Machine-learning estimates (not first-principles results).

formula & space group & theory & result \\
\hline
Sr6Ag5Mg & Cmmm & ML-DFT (r2SCAN) & reflectivity for light of wavelength 550 nm 42.1 % \\
Na3SrEu2Bi3 & P-42m & ML-r²SCAN+rVV10 & Poisson's ratio (μ) 0.224 \\
Tm2CuBi4 & Cmcm & ML-DFT (r2SCAN) & vibrational Helmholtz free energy at 600 K -261 meV/atom \\
CsCr3S5 & C2/m & ML-DFT (r2SCAN) & volume dependence of the magnetic moment, ∂ln m/∂ln V 0.34 \\
TiB(101)–Cu(111) interface & - & ML-r²SCAN+rVV10 & interfacial separation 1.56 Å \\
Zr2TaRu3 & Cmmm & ML-DFT (r2SCAN) & B/G 2.64 \\
CeVB4 & Pbam & ML-DFT (r2SCAN) & elastic modulus c33 379 GPa \\
Pd6Ag7 & R-3m & ML-DFT (r2SCAN) & best-axis ρλ 11.7 ×10⁻¹⁶ Ω m² \\
La2NiSn9B12Ir7 & Pmmm & ML-DFT (r2SCAN) & ε″ (interband, 1.25 eV) 18.6 \\
Ce2Rh4SnGe3 & P-4m2 & ML-DFT (r2SCAN) & DOS at EF 0.696 per eV per atom \\
Li2Sc2SnS6 & C2/m & ML-r²SCAN + spin-orbit coupling & SOC-corrected r2SCAN band gap 1.45 eV \\
CdLaCoSnO6 & P1 & ML-hybrid DFT (HSE06) & electronic dipole polarizability 16.2 Å³ per formula unit \\